These calculated values have been blurred a little, so none is exact.

For a system consisting of ML h-BN on an In (101) electrode, the approximate r2SCAN+rVV10 with HSE06 band edges electron barrier is about 2.7 eV.
In the approximate r2SCAN+rVV10 with HSE06 band edges description of monolayer InSe on VSe2 (remark: this method failed a lab check: a barrier's change between two contacts, against spectra), the electron barrier is about 1.16 eV.
Method: approximate r2SCAN+rVV10 with HSE06 band edges; property: electron barrier; structure: ZnAl2O4 (110) contacted by WSi2 (001) (remark: this method failed a lab check: a barrier's change between two metals on one substrate); value: 2.07 eV.
For amorphous Si0.8Zr0.2O2 on monolayer MoS2 (remark: a learned potential made the glass; this method failed its lab check), the electron barrier expected from approximate r2SCAN with hybrid band edges is about 2.92 eV.
The entry for an a-La0.9Y0.1O1.09N0.27 gate dielectric on 4H-SiC (remark: a learned potential made the glass; this method failed a lab check: barrier for electrons) records the approximate r2SCAN with hybrid band edges electron barrier as about -0.1 eV.
Based on approximate r2SCAN+rVV10 with HSE06 band edges, the electron barrier for Pt(001) on Ti-ended PbTiO3(100) (tetragonal perovskite structure) is estimated at about 1.47 eV.
The approximate r2SCAN+rVV10 with HSE06 band edges data give the electron barrier for Hf (0001)/NaCl (001) as about 1.77 eV.
For Be(0001) on MgF2(100) (rutile structure), we find the approximate r2SCAN+rVV10 with HSE06 band edges electron barrier to be about 3.28 eV.
Note that the approximate r2SCAN with HSE06 band edges electron barrier for a MoN/CdTe (001) stack (remark: this method failed a lab check: a barrier's change between two contacts on one III–V crystal; this method failed a lab check: a barrier's change between two nitrides or other such compounds on Si or Ge) is 0.70 eV.
In this work, the electron barrier for Pt(111) on CaF2(111) (fluorite structure) at the approximate r2SCAN+rVV10 with HSE06 band edges level is 4.79 eV.
For a ScSe/SiGe (100) stack (remark: this method failed its lab check), the approximate r2SCAN with HSE06 band edges electron barrier is about 1.1 eV.
We consider ZnAl2Se4 (001) contacted by CuAu (001) (remark: this method failed a lab check: a barrier's change between two metals on one substrate), for which the approximate r2SCAN+rVV10 with HSE06 band edges electron barrier is about 1.1 eV.
Checked the approximate r2SCAN+rVV10 with HSE06 band edges electron barrier for SiO2 (101) (P4_12_12) contacted by TiSi2 (010) (Fddd) (remark: this method failed a lab check: a barrier's change between two metals on one substrate) and got about 2.77 eV.
The approximate r2SCAN+rVV10 with HSE06 band edges functional places the electron barrier for AgCu2PS4 (110) contacted by PdCoO2 (01-12) (remark: this method failed a lab check: a barrier's change between two metals on one substrate) at 1.7 eV.
As for Ti3Sb on diamond(111) (remark: this method failed its lab check), the electron barrier with approximate r2SCAN with HSE06 band edges comes out at about 3.62 eV.
For ML MoSSe (Se side down) on a graphite electrode (remark: this method failed a lab check: a barrier's change between two contacts, against spectra), the electron barrier expected from approximate r2SCAN+rVV10 with HSE06 band edges is 0.70 eV.
For the electron barrier for a Zr3Si2/CdZnTe2 (001) stack (remark: this method failed its lab check), the approximate r2SCAN with HSE06 band edges value is 0.13 eV.
The approximate r2SCAN+rVV10 with HSE06 band edges result for the electron barrier of ZnP2 (001) contacted by MoP2 (010) (remark: this method failed a lab check: a barrier's change between two metals on one substrate) is 1.17 eV.
